Machine-learning estimates, not calculations

Formula, Symmetry, Case, Functional, Remark, (2+/+) charge transition level above the VBM [eV]
MgO, Fm-3m, Mg on O's site next to Mn on Mg's site, estimated hybrid DFT (HSE06), shallow levels aren't counted, 3.53